Properties predicted by machine learning for possibly hypothetical materials.

At the ML-r²SCAN with HSE06 band edges level, Hf<sub>2</sub>Cu in contact with AlN(000-1) (remark: this method failed a lab check) shows a hole Schottky barrier of 4.14 eV. According to ML-r²SCAN shifted to the HSE06 gap, Rb<sub>2</sub>LiCeSbO<sub>6</sub> in Pban, orthorhombic has a η<sub>max</sub> of an ideal 0.5 μm thick solar cell (direct transitions only) of 0.0 %. According to ML-r²SCAN+rVV10, Fr2Ni3S4 in Fmmm has a hole DOS mass m<sub>dh</sub> of 5.3 m0. At the ML-r²SCAN+rVV10 level, Hf<sub>2</sub>GeSb<sub>3</sub> in P-4m2, tetragonal shows a reflectance at 550 nm of 50.3 %. At the ML-DFT-r2SCAN level, barium cobalt nitride (Ba<sub>3</sub>CoN<sub>3</sub>) in P6<sub>3</sub>/m, hexagonal shows a linear pressure coefficient of E<sub>g</sub> of -10 meV/GPa. According to ML-r²SCAN shifted to the HSE06 gap, Ca<sub>4</sub>PS<sub>2</sub>Cl in I4/mmm, tetragonal has a refractive index for 589 nm light polarised normal to the c axis of 2.44. According to ML-DFT-r2SCAN, intermetallic Cu<sub>2</sub>GaAl<sub>6</sub> in C2/m, monoclinic has a visible light transmittance of a 10 nm film of 9.5 %. At the ML-DFT-r2SCAN level, intermetallic Sc<sub>3</sub>GaRh<sub>4</sub> in R-3m, rhombohedral shows an ε<sub>2</sub> at 1 eV excluding the intraband (Drude) term of 50.6. According to ML-r²SCAN with HSE06 band edges, Pd3Sn on ZnO(0001) (remark: this method failed a lab check) has a hole Schottky barrier of 2.31 eV. At the ML-DFT-r2SCAN level, coffinite (USiO<sub>4</sub>) shows a magnetization of 0.012 T. At the ML-r²SCAN+U level, yttrium manganese indium oxide (YMnInO<sub>5</sub>) in Cm, monoclinic shows a density ρ of 5.75 g/cm3. According to ML-DFT-r2SCAN, yttrium scandium sulfide (Y<sub>3</sub>Sc<sub>2</sub>S<sub>7</sub>) in Cm, monoclinic has a transverse elastic wave velocity v<sub>t</sub> of 3.48 km s⁻¹. According to ML-DFT-r2SCAN, Ca2NiIrRu in Imm2 has a Poisson ratio of 0.319. According to ML-r²SCAN+rVV10, C<sub>7</sub>H<sub>8</sub>ICuNO in P-1, triclinic has an n-type DOS effective mass of 7.9 m0. At the ML-DFT-r2SCAN level, Pr3Ge2O7Cl3 in P21 shows a highest polar LO phonon frequency of 856 cm^-1. At the ML-r²SCAN+rVV10 level, Ge<sub>22</sub>Na<sub>12</sub>F<sub>2</sub>N<sub>2</sub>O<sub>2</sub> in Pc, monoclinic shows a volume per atom of 20.4 Å³/atom.